Estimated by a model fitted to DFT

According to ML-estimated HSE06, C on O's site next to Nb on Ga's site in beta-Ga2O3 (C2/m) has a binding energy Eb for (C_O–Nb_Ga) (q = 0) from C_O (q = 0) + Nb_Ga (q = 0) (energy cost of separating the pair) of 1.51 eV.
At the estimated HSE06 level, P on Zr's site next to Ti on Zr's site in monoclinic ZrO2 (P21/c) shows a binding energy Eb for Fermi level at the host's own trapped hole's level (energy cost of separating the pair) of 0.21 eV.
According to ML-estimated HSE06, Si migration by the interstitial mechanism in GaSb (F-43m) (zinc-blende, charge 0) has a migration barrier of 0.7 eV.
At the surrogate HSE06 level, a defect pair of silver at a substitutional site and silicon at a substitutional site in cubic C (Fd-3m) shows a binding energy Eb for EF at the CBM (energy cost of separating the pair) of -0.99 eV.